Estimates for ideal, clean interfaces

Q: What does ML-estimated r2SCAN+rVV10 give for Xe(100) on an AlN(10-10) substrate?
A: The ideal work of separation (W<sub>sep</sub>) is 0.23 J/m^2.

Task: estimate the ML-estimated r2SCAN+rVV10 result for Ni<sub>3</sub>Si(100) on a Nb<sub>3</sub>S<sub>4</sub>(10-10) substrate.
Answer: ideal work of separation (W<sub>sep</sub>) 2.4 J/m^2

Q: What does ML-estimated r2SCAN+rVV10 give for Tc(10-10) on a TaO<sub>2</sub>(110) substrate?
A: The ideal work of separation (W<sub>sep</sub>) is 2.4 J/m^2.

Q: What does ML-estimated r2SCAN+rVV10 give for Im-3m Cs(110) on P4/nmm BiOF(001) (remark: this method failed a lab check: work of separation)?
A: The ideal work of separation (W<sub>sep</sub>) is 0.48 J/m^2.

Task: estimate the ML-estimated r2SCAN+rVV10 result for P6/mmm LaZn5(10-10) on Fm-3m Pd(100).
Answer: ideal work of separation (W<sub>sep</sub>) 4.12 J/m^2

Q: What does ML-estimated r2SCAN+rVV10 give for Zn(0001) on a Mo<sub>2</sub>C(010) substrate?
A: The ideal work of separation (W<sub>sep</sub>) is 3.14 J/m^2.

Q: What does ML-estimated r2SCAN+rVV10 give for NbIr(100) on an ErAs(100) substrate?
A: The ideal work of separation (W<sub>sep</sub>) is 2.86 J/m^2.

Task: estimate the ML-estimated r2SCAN+rVV10 result for cubic TaN(100) on a Pd<sub>3</sub>S(110) substrate.
Answer: ideal work of separation (W<sub>sep</sub>) 2.53 J/m^2

Task: estimate the ML-estimated r2SCAN+rVV10 result for LiZn(110) on a Cu(111) substrate.
Answer: ideal work of separation (W<sub>sep</sub>) 2.71 J/m^2

Task: estimate the ML-estimated r2SCAN+rVV10 result for MoSi<sub>2</sub>(101) on a LaMg(100) substrate.
Answer: ideal work of separation (W<sub>sep</sub>) 2.8 J/m^2

Task: estimate the ML-estimated r2SCAN+rVV10 result for PtCoO<sub>2</sub>(0001) on a Ta<sub>5</sub>Si<sub>3</sub>(101) substrate.
Answer: ideal work of separation (W<sub>sep</sub>) 6.45 J/m^2

Task: estimate the ML-estimated r2SCAN+rVV10 result for the Ni(111)/Ta-ended Ta<sub>2</sub>AlC(0001) interface (remark: this method has passed no lab check, and failed one on pairs that react).
Answer: separation work 5.36 J/m^2